These calculated values have been blurred a little, so none is exact

| Formula | Symmetry | Case | Theory | Remark | Result |
|---|---|---|---|---|---|
| monoclinic Ga2O3 | - | nearest-neighbour configuration of the N-on-O substitution and the Be-on-Ga substitution | approximate HSE06 | - | binding energy, neutral complex from neutral partners 1.13 eV |
| wurtzite GaN | P63mc | B atom occupying a Ga site paired with Cd at a Ga site | approximate HSE06 | - | binding energy with the Fermi level at the valence band's top 0.13 eV |
| monoclinic HfO2 | - | Ca_Hf-Sr_Hf complex | approximate HSE06 | - | binding energy (positive if they attract) (Ca_Hf(-2) + Sr_Hf(-2) → Ca_Hf–Sr_Hf(-4)) -0.31 eV |
| alpha-Al2O3 | R-3c | nearest-neighbour configuration of Zn at a site normally held by Al and one C atom in place of a host O atom | approximate HSE06 | - | stabilization energy of the pair in C_O(+2) + Zn_Al(-1) → C_O–Zn_Al(+1) 1.33 eV |
| monoclinic ZrO2 | P21/c | Ca on the Zr site next to N replacing an O atom | approximate HSE06 | the host may rearrange around Ca_Zr–N_O(0) | binding energy (positive if they attract) (Ca_Zr(-2) + N_O(+2) → Ca_Zr–N_O(0)) 1.52 eV |
| 3C-SiC | - | one H atom in an interstitial position with one C atom in place of a host Si atom as its nearest neighbour | approximate HSE06 | - | binding energy (Fermi level at the conduction band's bottom) 1.19 eV |
| HfZrO4 | Pc | complex of Ga in place of one Hf atom and Mg at a Hf site, an ordered alloy | approximate HSE06 | the host may rearrange around Ga_Hf–Mg_Hf(0); the host may rearrange around Mg_Hf(0) | binding energy, neutral complex from neutral partners 1.35 eV |
| HfSiO4 | I41/amd | Al_Si-Ti_Hf pair | approximate HSE06 | - | energy released by the reaction Al_Si(-1) + Ti_Hf(-2) → Al_Si–Ti_Hf(-3) -0.63 eV |